- IrRu on amorphous Al2O3 with 4.5 O/nm² between them: ML-DFT-r2SCAN (remark: a learned potential made the glass) unrelaxed work of separation 1.7 J/m²